None of the values below was calculated or measured; each is a machine-learned estimate of what the named method would yield. Some random noise has been added.

ML-estimated r2SCAN meta-GGA predicts the dopant segregation energy (best interface site relative to the semiconductor interior, negative if the interface is preferred) for the N_Ge substitutional defect at the plane of contact between NiSi and Ge (110) (remark: an idealized interface) to be -1.9 eV.
In the ML-estimated r2SCAN meta-GGA description of one Zn atom in an interstitial position placed at the Ca-on-SiGe (110) interface (remark: an idealized interface), the best-site segregation energy is -2.2 eV.
The ML-estimated r2SCAN meta-GGA number for the interface segregation energy of an extra Pt atom between lattice sites at the interface between YSn3 (relaxed from COD 4343790) and SiGe (100) (remark: an idealized interface) is about -3.1 eV.
If ML-estimated r2SCAN meta-GGA is used for substitutional Mg at the buried interface of La-covered SiGe (110) (remark: an idealized interface), the resulting segregation energy per dopant atom is about -1.2 eV.
The best-site segregation energy for an interstitial Nb atom at the Si (100) face beneath a layer of ZrGe (remark: an idealized interface), according to ML-estimated r2SCAN meta-GGA, is about -3.2 eV.
The table lists the ML-estimated r2SCAN meta-GGA interface segregation energy (referenced to the dopant inside the semiconductor, negative if the best interface site attracts it) for one In atom in place of a host Si atom at the junction of Au and Si (100) (remark: an idealized interface) as -1.2 eV.
The dopant segregation energy (best interface site relative to the semiconductor interior, negative if the interface is preferred) for B on a host lattice site placed at the amorphous Al0.8Y0.2O1.5-on-Ge (100) interface (remark: an idealized interface; a learned potential made the glass), according to ML-estimated r2SCAN meta-GGA, is -1.7 eV.
Property: segregation energy (minimum dopant energy over interface sites minus its energy within the semiconductor); system: the Ag_i defect at the Rh2Sn (relaxed from COD 1522864)/Si (111) interface (remark: an idealized interface); ML-estimated r2SCAN meta-GGA value: -2.0 eV.
Modelling Hf at an interstitial site at the interface between Lu and Si (111) (remark: an idealized interface) with ML-estimated r2SCAN meta-GGA, one finds that the interface segregation energy (referenced to the dopant inside the semiconductor, negative if the best interface site attracts it) is about -3.4 eV.
We consider an interstitial Au atom at the interface that SiGe (110) forms with Re (remark: an idealized interface), for which the ML-estimated r2SCAN meta-GGA segregation energy per atom (most stable interface position minus a position inside the semiconductor) is -2.1 eV.
Property: bulk-to-interface transfer energy (dopant energy at the best interface site minus that in the semiconductor); system: the Sn-on-Si substitution at the interface of SiGe (110) with an overlayer of Mo3Si (remark: an idealized interface); ML-estimated r2SCAN meta-GGA value: about -0.26 eV.
Property: energy of segregation (dopant at the optimal interface site minus dopant in the semiconductor); system: Ga at a site normally held by Si located at the Si (111)/Ta5Si3 boundary (remark: an idealized interface); ML-estimated r2SCAN meta-GGA value: -0.83 eV.
The ML-estimated r2SCAN meta-GGA prediction for the minimum segregation energy (interface minus semiconductor interior, at the most favourable site) of one Mo atom in an interstitial position at the junction of LaGa2 (relaxed from COD 8101139) and Si (110) (remark: an idealized interface) is -1.6 eV.
Estimated solute segregation energy (energy with the dopant at its preferred interface site less that with it in the semiconductor) for a substitutional N atom at the Ge (100) face beneath a layer of amorphous Zr0.8Sc0.2O1.9 (remark: an idealized interface; a learned potential made the glass) (ML-estimated r2SCAN meta-GGA): about -0.9 eV.
Using ML-estimated r2SCAN meta-GGA, we find that the interface segregation energy (lowest-energy interface site minus semiconductor bulk site) for an interface between amorphous SiO2 and Ge (100) containing an interstitial Cr atom (remark: an idealized interface; a learned potential made the glass) is -1.9 eV.
